Estimates for ideal, clean interfaces

ML-r2SCAN+rVV10 run on TiAl3-type NbGa3(001) grown on cubic Ag2O(100) (remark: this method failed a lab check: work of separation) finished: work of separation W_sep = 3.02 J/m^2
ML-r2SCAN+rVV10 run on Fm-3m Rh2P(100) on Pm-3m SrZrO3(100) (remark: this method failed a lab check: work of separation) finished: work of separation W_sep = 2.19 J/m^2
ML-r2SCAN+rVV10 run on Zr(0001)/Ga2O3(100) (β-gallia structure) interface (remark: this method failed a lab check: a work of adhesion's change between two substrates) finished: work of separation W_sep = 2.15 J/m^2
ML-r2SCAN+rVV10 run on cubic PrB6(111) grown on chalcopyrite MgGeP2(100) (remark: this method failed a lab check: work of separation) finished: work of separation W_sep = 1.12 J/m^2
ML-r2SCAN+rVV10 run on cubic AlAs(110) grown on tetragonal ZnSnP2(101) finished: work of separation W_sep = 1.06 J/m^2
ML-r2SCAN+rVV10 run on α-Ga(111) grown on γ-Ni(110) finished: work of separation W_sep = 4.04 J/m^2
ML-r2SCAN+rVV10 run on CrB-type TaB(001) grown on B2 TbZn(111) finished: work of separation W_sep = 3.36 J/m^2
ML-r2SCAN+rVV10 run on α-Ga(111) grown on body-centered cubic Na(110) finished: work of separation W_sep = 1.26 J/m^2
ML-r2SCAN+rVV10 run on orthorhombic IrGe(011) grown on tetragonal Pd4Se(110) finished: work of separation W_sep = 3.1 J/m^2
ML-r2SCAN+rVV10 run on GaSe(0001) [P63/mmc] grown on tetragonal Bi2O2Se(112) finished: work of separation W_sep = 0.32 J/m^2
ML-r2SCAN+rVV10 run on Fm-3m PtSn2(111) on Fd-3m HfW2(100) finished: work of separation W_sep = 3.17 J/m^2
ML-r2SCAN+rVV10 run on tetragonal ZrH2(101) grown on cubic BAs(111)A (remark: this method failed a lab check: work of separation) finished: work of separation W_sep = 2.82 J/m^2
ML-r2SCAN+rVV10 run on tetragonal Ir3Si(110) grown on tetragonal SnO(001) (remark: this method failed a lab check: work of separation) finished: work of separation W_sep = 2.51 J/m^2
ML-r2SCAN+rVV10 run on B2 TbZn(111) grown on cubic LaS(100) finished: work of separation W_sep = 1.56 J/m^2
ML-r2SCAN+rVV10 run on cubic AgCl(100) grown on tetragonal BaTiO3(100) finished: work of separation W_sep = 1.16 J/m^2
ML-r2SCAN+rVV10 run on cubic SrN2O6(110) grown on orthorhombic CaSnO3(100) finished: work of separation W_sep = 0.87 J/m^2
ML-r2SCAN+rVV10 run on orthorhombic Na2S5(110) grown on cubic NaCl(100) finished: work of separation W_sep = 0.21 J/m^2
ML-r2SCAN+rVV10 run on hexagonal Re(10-11) grown on rutile-type RuO2(100) finished: work of separation W_sep = 4.05 J/m^2
ML-r2SCAN+rVV10 run on tetragonal Ti4O5(101) grown on NaCl-type InTe(111) finished: work of separation W_sep = 2.29 J/m^2
ML-r2SCAN+rVV10 run on body-centered cubic W(100) grown on hexagonal La(0001) finished: work of separation W_sep = 3.47 J/m^2
ML-r2SCAN+rVV10 run on hexagonal NbAu2(10-10) grown on cubic LaRu2(100) finished: work of separation W_sep = 4.21 J/m^2
ML-r2SCAN+rVV10 run on tetragonal Zr5Te4(110) grown on 2H delafossite AgAlO2(11-20) (remark: this method failed a lab check: work of separation) finished: work of separation W_sep = 1.25 J/m^2
ML-r2SCAN+rVV10 run on cubic LuS(100) grown on cubic LaNi2(111) finished: work of separation W_sep = 1.34 J/m^2
ML-r2SCAN+rVV10 run on B2 LiTl(110) grown on cubic CsBr(110) (remark: this method failed a lab check: work of separation) finished: work of separation W_sep = 0.4 J/m^2
ML-r2SCAN+rVV10 run on Pb(111)/CoSi2(111) (fluorite structure) interface (remark: this method has passed no lab check, and failed one on pairs that react) finished: work of separation W_sep = 1.71 J/m^2
ML-r2SCAN+rVV10 run on P63/mmc NiAs(10-11) on Fm-3m K2PtCl6(111) (remark: this method failed a lab check: work of separation) finished: work of separation W_sep = 0.9 J/m^2
ML-r2SCAN+rVV10 run on 413 MAX phase AlTi4N3(0001) grown on monoclinic CoGe(001) finished: work of separation W_sep = 4.57 J/m^2
ML-r2SCAN+rVV10 run on cubic TiN(100) grown on ReO3-type UO3(100) (remark: this method failed a lab check: work of separation) finished: work of separation W_sep = 1.23 J/m^2
ML-r2SCAN+rVV10 run on cubic LaH2(110) grown on monoclinic Pd7Se2(001) finished: work of separation W_sep = 2.98 J/m^2
ML-r2SCAN+rVV10 run on orthorhombic ZrPtGe(100) grown on TiSi2(010) [Fddd] finished: work of separation W_sep = 3.27 J/m^2
ML-r2SCAN+rVV10 run on Im-3m Nb(110) on Cmcm ZrGe2(010) finished: work of separation W_sep = 4.47 J/m^2
ML-r2SCAN+rVV10 run on tetragonal Nb3Si2(110) grown on tetragonal Ir3Si(101) finished: work of separation W_sep = 5.16 J/m^2